{"formula": "orthorhombic Ru2Si(001)/orthorhombic ZrO2(100) Schottky contact", "xc": "ML-r2SCAN+rVV10 with HSE06 band edges", "remark": "this method failed a lab check", "hole barrier [eV]": 4.03}
{"formula": "LaMnAlTe4", "sg": "I-4, #82", "xc": "ML-DD-r2SCANH with spin-orbit coupling", "excess of the least direct gap over the band gap by DD-r2SCANH [eV]": 0.059}
{"formula": "Sr9Li14HfMn6N20", "sg": "C2/m", "xc": "ML-r2SCAN shifted to the HSE06 gap", "refractive index at 589 nm": 2.65}
{"formula": "InAg5Mg", "sg": "P4/mmm, #123", "xc": "ML-DFT (r2SCAN)", "rms Fermi velocity [×10⁵ m/s]": 12.1}
{"formula": "Au2AlO3", "sg": "P63mc, #186", "xc": "ML-r2SCAN+rVV10", "universal anisotropy index": 3.3}
{"formula": "YZr4MoC3", "sg": "C2/m, #12", "xc": "ML-DFT (r2SCAN)", "interband ε2 (1.25 eV)": 21.5}
{"formula": "RbSrBi", "sg": "Pnma, #62", "case": "Bi_i, under the most favorable growth conditions for the defect", "xc": "ML-r2SCAN with HSE06 band edges", "remark": "further charges may be stable", "formation energy with Fermi level at valence band top (charge +1) [eV]": 1.25}
{"formula": "Pt5ZnAl2", "sg": "Cmmm, #65", "xc": "ML-r2SCAN+rVV10", "Young's modulus [GPa]": 257}